All values below are estimates from a machine-learned model of what the named method would give, not calculations or measurements. Some random noise has been added.

Method: estimated r2SCAN; property: segregation energy; structure: As substituting for Si where Yb (fcc) meets SiGe(001) (remark: an idealized interface); value: -2.17 eV.
Note that the estimated HSE06 pair binding energy (energy of the isolated neutral defects minus that of the neutral pair) for Li on the Si sublattice and Ag at an interstitial site in adjacent positions in the SiGe, ordered as zinc blende (the real alloy is random) lattice is 3.3 eV.
Here the binding energy (neutral pair relative to its separate neutral parts, positive if bound) for substitutional Ag on the Si site with Nb at an interstitial site as its nearest neighbour in SiGe, ordered as zinc blende (the real alloy is random) is given by estimated HSE06 as 1.9 eV.
This section concerns diamond containing Na on a host lattice site and Na substituting for C as nearest neighbours, whose defect binding energy (pair and separate parts all uncharged, positive means bound) in estimated HSE06 is 4.70 eV.
The estimated HSE06 data give the neutral complex binding energy for a single Au atom replacing Ge next to interstitial Sc in SiGe, ordered as zinc blende (the real alloy is random) as 2.14 eV.
In this work, the pairing energy (isolated neutral defects minus neutral pair, positive if bound) for the nearest-neighbour pair of substitutional Si on the O site and one Fe atom in an interstitial position in SrTiO3 at the estimated HSE06 level is 2.9 eV.
For reference, the estimated HSE06 neutral complex binding energy for Sc at a site normally held by Ca in the first coordination shell of an interstitial Ta atom in fluorite CaF2 is -0.28 eV.
